compound  theory  remark  electron barrier [eV]
cobalt disilicide (110) contact to ML tungsten diselenide  ML-r²SCAN+rVV10 with HSE06 band edges  this method failed a lab check  0.86
hafnium nitride (100) contact to ML germanium selenide  ML-r²SCAN+rVV10 with HSE06 band edges  this method failed a lab check  0.42